# Approximate values from a learned model for materials that may not exist (not simulated directly)

| formula | space group | system | theory | result |
|---|---|---|---|---|
| BiIn₂S₄ | P4/nnc | - | ML-r2SCAN+rVV10 | Debye temperature from the first moment of the phonon density of states 338 K |
| La₂S₂Te | P-3m1 | at 300 K | ML-r2SCAN meta-GGA | isochoric heat capacity per unit volume 1.31 MJ/(m³ K) |
| Zr₄InNi | C2/m | - | ML-r2SCAN meta-GGA | imaginary relative permittivity (2nk) at 633 nm 21.8 |
| Ba₂GaI | P2₁/m | - | ML-r2SCAN+rVV10 | spectral reflectance R(λ) at 650 nm 36.2 % |